Properties predicted by machine learning for materials that may not exist.

| Formula | Theory | Unrelaxed work of separation W_sep [J/m2] |
|---|---|---|
| 1L WS2 contacted by AuIn2(111) | ML-r2SCAN+rVV10 | 0.4 |
| 1L InSe contacted by In(001) | ML-r2SCAN+rVV10 | 0.3 |
| 1L α-In2Se3 (tetrahedral In down) contacted by Pb(100) | ML-r2SCAN+rVV10 | 0.3 |
| 1L MoSe2 contacted by VSe2 | ML-r2SCAN+rVV10 | 0.3 |
| 1L ZrS2 contacted by Nb(110) | ML-r2SCAN+rVV10 | 2.9 |
| 1L MoTe2 contacted by HfTe2 | ML-r2SCAN+rVV10 | 0.3 |
| 1L phosphorene contacted by HfN(100) | ML-r2SCAN+rVV10 | 1.8 |
| 1L ZrS2 contacted by Sb(0001) | ML-r2SCAN+rVV10 | 0.3 |
| 1L GaS contacted by NbN(100) | ML-r2SCAN+rVV10 | 1.1 |
| 1L GaSe contacted by ZrSiS | ML-r2SCAN+rVV10 | 0.3 |
| monolayer MoTe2 on NiAl(110) | ML-r2SCAN+rVV10 | 0.8 |
| 1L Bi2Se3 contacted by NiAl(110) | ML-r2SCAN+rVV10 | 1.6 |